A fitted model's guesses for known or invented materials (not calculations):

With ML-r²SCAN, we obtain for an YSc<sub>2</sub>N<sub>3</sub>(10-18) slab (P6<sub>3</sub>/mmc, No. 194) a surface energy σ of 1.75 J m⁻².
With ML-r²SCAN+rVV10, we obtain for a-Ga<sub>15</sub>Ge<sub>67</sub>Se<sub>18</sub> (remark: a learned potential made the glass) a density of 5.14 g/cm3.
Calculations on Th<sub>31</sub>Zr (Pm-3m, No. 221) with ML-r²SCAN yield a shear modulus μ of 36.1 GPa.
With ML-r²SCAN+rVV10, we obtain for amorphous Al31Co24Mg25Hf20 oxide (remark: a learned potential made the glass) a formation energy per atom of -3.01 eV atom⁻¹.
With ML-HSE06+SOC, we obtain for the interface of In<sub>0.125</sub>Ga<sub>0.875</sub>Sb with AlSb, (110) orientation, at the in-plane lattice constant of GaSb (remark: this method failed a lab check) a valence band offset (In<sub>0.125</sub>Ga<sub>0.875</sub>Sb relative to AlSb) of 0.48 eV.
With ML-r²SCAN, we obtain for the Ga_Cu + Cu_Ga antisite pair in Ca<sub>3</sub>Cu<sub>4</sub>Ga<sub>4</sub> (I-43m, No. 217) (charge: 0) a site-exchange energy for two neighboring atoms of 0.53 eV.
Calculations on Pnma ThS2(001) on P63/mmc BN(0001), fit 2 with ML-r²SCAN+rVV10 with HSE06 band edges yield a valence band offset (ThS<sub>2</sub> relative to BN) of 1.68 eV.
With ML-r²SCAN, we obtain for YC2 on AlAs(110) an interface energy of 0.01 J m⁻².
Calculations on CaSrGeSe<sub>4</sub> (P2<sub>1</sub>, No. 4) with ML-r²SCAN+rVV10 yield an average electron effective mass of 0.72 m_e.
With ML-r²SCAN, we obtain for RbAl<sub>3</sub>Cu<sub>3</sub>Br<sub>13</sub> (P-42c, No. 112) an effective mass of holes of 13.8 m_e.
With ML-r²SCAN+rVV10, we obtain for Cd2Hg2TeSeI6 (P2_1/c, monoclinic) an effective mass of holes of 2.34 m_e.
With ML-r²SCAN, we obtain for amorphous SiO<sub>2</sub> with a Nb<sub>3</sub>Tl metal gate (remark: a learned potential made the glass) an unrelaxed interfacial separation energy per unit area of 0.56 J m⁻².
With an ML model of a dielectric-dependent hybrid+SOC, we obtain for the interface of β-Al<sub>1.25</sub>In<sub>0.5</sub>Ga<sub>0.25</sub>O<sub>3</sub> with β-Al<sub>0.5</sub>In<sub>0.25</sub>Ga<sub>1.25</sub>O<sub>3</sub>, (001) orientation, at the in-plane lattice constant of β-Al<sub>0.25</sub>In<sub>0.25</sub>Ga<sub>1.5</sub>O<sub>3</sub> (remark: this method failed a lab check) a conduction band offset (β-Al<sub>0.5</sub>In<sub>0.25</sub>Ga<sub>1.25</sub>O<sub>3</sub> relative to β-Al<sub>1.25</sub>In<sub>0.5</sub>Ga<sub>0.25</sub>O<sub>3</sub>) of -0.26 eV.
With ML-r²SCAN+rVV10, we obtain for RbAl<sub>2</sub>GeAs (P2<sub>1</sub>/c, No. 14) a lattice contribution to the thermal conductivity at 300 K (directional average, single isotope per element, r2SCAN + BTE) of 4.6 W/(m K).
Calculations on Ba<sub>12</sub>Co<sub>4</sub>Sn<sub>3</sub>Bi (Pm-3m, No. 221) with ML-HSE06 yield a predicted VBM–CBM gap of 0.00 eV.
Calculations on In(101) on Al-ended AlB2(10−14) (aluminium diboride structure) with ML-r²SCAN+rVV10 (remark: this method failed a lab check) yield a work of separation of 1.37 J m⁻².
With ML-r²SCAN+rVV10, we obtain for TlIn<sub>3</sub>NiSb<sub>5</sub> (I-4m2, No. 119) an unscreened plasma frequency of 2.77 eV.
Calculations on ordered Mg<sub>0.25</sub>Cd<sub>0.75</sub>Sb<sub>2</sub> (C222, No. 21) (temperature: 300) with ML-r²SCAN+rVV10 yield a lattice contribution to the thermal conductivity at 300 K (directional average, single isotope per element, r2SCAN + BTE) of 1.54 W/(m K).
With ML-r²SCAN with HSE06's shift, we obtain for amorphous 40.8Al<sub>2</sub>O<sub>3</sub>·52.1SiO<sub>2</sub>·7ZrO<sub>2</sub> (remark: a learned potential made the glass; this method failed a lab check) a predicted Tauc gap of 5.84 eV.
With ML-r²SCAN, we obtain for Sr<sub>2</sub>ScAu<sub>2</sub> (P4/mbm, No. 127) a formation energy of -0.59 eV atom⁻¹.
Calculations on VSiNiF<sub>10</sub> (P321, No. 150) with ML-HSE06 yield a predicted VBM–CBM gap of 3.59 eV.
Calculations on La<sub>3</sub>Y<sub>5</sub>O<sub>12</sub> (P1, No. 1) with ML-r²SCAN yield a bulk modulus K of 136 GPa.
Calculations on a BaAg<sub>2</sub>GeS<sub>4</sub>(10-10) slab (P3<sub>2</sub>21, No. 154) with ML-r²SCAN+rVV10 yield a valence band maximum below the vacuum level of 4.87 eV.
With ML-HSE06 with spin-orbit coupling, we obtain for BaSr<sub>2</sub>Ca<sub>2</sub>SnHg<sub>2</sub>Te<sub>8</sub> (R3m, No. 160) a predicted VBM–CBM gap of 0.72 eV.
Calculations on Fe(110) on B-ended ZrB2(0001) (aluminium diboride structure) with ML-r²SCAN+rVV10 (remark: this method failed a lab check) yield a work of separation of 5.67 J m⁻².
Calculations on the Ge_Zn + Zn_Ge antisite pair in SrZnGe (P6<sub>3</sub>/mmc, No. 194) (charge: 0) with ML-r²SCAN yield a site-exchange energy for two neighboring atoms of 1.00 eV.
Calculations on Lu2TiS5 (C2/m) with ML-r²SCANh yield a formation energy of -2.03 eV atom⁻¹.
Calculations on a Ti<sub>2</sub>NiPt(1 0 1) slab (P4/mmm, No. 123) with ML-r²SCAN yield an electron work function of 3.98 eV.
With ML-r²SCAN+rVV10, we obtain for Fm-3m LiCl(100) on P63/mmc SrAgP(10-12) (remark: this method failed a lab check) a work of separation of 0.47 J m⁻².
Calculations on Hf<sub>2</sub>Zr<sub>4</sub>Te<sub>5</sub>Se<sub>10</sub> (I-4, No. 82) (temperature: 300) with ML-r²SCAN+rVV10 yield a lattice contribution to the thermal conductivity at 300 K (directional average, single isotope per element, r2SCAN + BTE) of 2.16 W/(m K).
Calculations on amorphous Zn50Sn26Ge24 oxide with ML-r²SCAN+rVV10 (remark: a learned potential made the glass) yield a formation energy per atom of -1.68 eV atom⁻¹.
Calculations on AgHg<sub>2</sub>Bi (P-1, No. 2) with ML-r²SCAN+rVV10 yield a formation energy of 0.08 eV atom⁻¹.